Surrogate-model predictions

Crystal, Symmetry, Case, Theory, Migration barrier [eV]
ZnO, P63mc, "Ti migration by the interstitial mechanism, wurtzite, charge 0", estimated r2SCAN, 1.22
zircon-type ZrSiO4, I41/amd, "interstitial hafnium diffusion, q=+2", estimated HSE06, 0.67